Machine-learning estimates, not calculations

TiIr₃(110)/SrRuO₃(010) junction; ML-r2SCAN+rVV10; interfacial work of separation: 4.05 J m-2
I-42d AgGaTe2(101) on Cmcm CsCuO(110); ML-r2SCAN+rVV10; interfacial work of separation: 0.34 J m-2
Ti₂GaC(0001)/DyH₂(110) junction; ML-r2SCAN+rVV10; interfacial work of separation: 2.31 J m-2
NiSi(111)/HfSe₃(001) junction; ML-r2SCAN+rVV10 (remark: this method failed a lab check: work of separation); interfacial work of separation: 1.14 J m-2